Predictions of a model fitted to DFT for materials that may not exist:

With ML-r2SCAN+rVV10, we obtain for amorphous Hf0.46Ta0.23La0.18Al0.13O1.96 (remark: a learned potential made the glass) a modulus of elasticity in tension of 118 GPa.
Calculations on amorphous Zn0.52Ti0.43Bi0.05O1.45 with ML-r2SCAN+rVV10 (remark: a learned potential made the glass) yield a modulus of elasticity in tension of 101 GPa.
With ML-r2SCAN+rVV10, we obtain for amorphous Te0.4As0.23Ge0.22S0.15 (remark: a learned potential made the glass) a modulus of elasticity in tension of 22 GPa.
Calculations on amorphous Zr64Al23Hf13 oxynitride with 48% N with ML-r2SCAN+rVV10 (remark: a learned potential made the glass) yield a modulus of elasticity in tension of 154 GPa.